A fitted model's guesses for real and hypothetical materials (not calculations):

We ran ML-r2SCAN+rVV10 on MoSSe monolayer (S side down) contacted by ZrC(100) and found that its unrelaxed work of separation W_sep is 0.64 J/m^2. When GaTe monolayer contacted by NbN(100) is calculated with ML-r2SCAN+rVV10, the unrelaxed work of separation W_sep is 0.86 J/m^2. When monolayer WSSe (Se side down) on NiAl(110) is calculated with ML-r2SCAN+rVV10, the unrelaxed work of separation W_sep is 0.45 J/m^2. When monolayer ZrNCl on Zn(0001) is calculated with ML-r2SCAN+rVV10, the unrelaxed work of separation W_sep is 0.31 J/m^2. We ran ML-r2SCAN+rVV10 on ZrSe2 monolayer contacted by Nb(110) and found that its unrelaxed work of separation W_sep is 2.16 J/m^2. We ran ML-r2SCAN+rVV10 on WSSe monolayer (S side down) contacted by Al(100) and found that its unrelaxed work of separation W_sep is 0.39 J/m^2. We ran ML-r2SCAN+rVV10 on GeSe monolayer contacted by Zn(0001) and found that its unrelaxed work of separation W_sep is 0.59 J/m^2. We ran ML-r2SCAN+rVV10 on BiOBr monolayer contacted by PdBi2 and found that its unrelaxed work of separation W_sep is 0.28 J/m^2.